Machine-learning estimates for real and hypothetical materials

Sr7Mo4O19 [C2/m] was studied in ML-DFT-r2SCAN, where its stiffness matrix element C13 equals 74 GPa.

Ag2SnF6 [P21/c, monoclinic] was studied in ML-DFT-r2SCAN, where its stabilisation energy of the electron polaron equals 133 meV.

Li2NaMo3F12 [R-3m, rhombohedral] was studied in ML-r2SCAN+U, where its energy difference from the first conduction band to the next with the same spin equals 0.2 eV.

Within ML-DFT-r2SCAN, KScMgWO6 [P21, monoclinic] is found to have an integrated IR intensity (strongest peak) of 1146 km/mol.

Within ML-r2SCAN+rVV10 and r2SCAN, ZnInGaTeS3 [P1, triclinic] is found to have a wavenumber of the highest-lying longitudinal polar phonon of 363 1/cm.

Within ML-DFT-r2SCAN, Ti2CdIrO6 [R-3, rhombohedral] is found to have a ΔE to next VB (same spin) of 0.09 eV.

BaGaAlO4 [C2, monoclinic] was studied in ML-DFT-r2SCAN, where its vibrational free energy at 100 K equals 66 meV per atom.

Within ML-DFT-r2SCAN, Y3Cu4Ge4 [Immm] is found to have a luminous transmittance of a 10 nm thick film of 25 %.

Ti2PtGaAl2 [P4mm] was studied in ML-DFT-r2SCAN, where its ε′(633 nm) equals 3.

Sc4NiSnCO13 [R-3m, rhombohedral] was studied in ML-DFT-r2SCAN, where its Θ_CW equals -34 K.

Y3TiTlZn3Si6Pd5 [Pm] was studied in ML-DFT-r2SCAN, where its imaginary dielectric function ε_2 (interband only) at 0.5 eV equals 44.

Within ML-r2SCAN+rVV10, SnAs4Te7 [P-3m1] is found to have a predicted min. direct gap of 0.3 eV.

Within ML-DFT-r2SCAN, Sc2CoNiAl [Imm2, orthorhombic] is found to have a bare Drude plasma energy of 3.8 eV.

Within ML-r2SCAN+rVV10 shifted to the HSE06 gap, TlNpF6 [R-3, rhombohedral] is found to have a direct optical absorption onset E_onset at 10 μm⁻¹ of 4.3 eV.

Within ML-DFT-r2SCAN, Mo3IrZn [Cmmm, orthorhombic] is found to have an ε′(633 nm) of 2.

ZnAsF5 [C2/c, monoclinic] was studied in ML-r2SCAN+U, where its vibrational free energy at 100 K equals 45 meV per atom.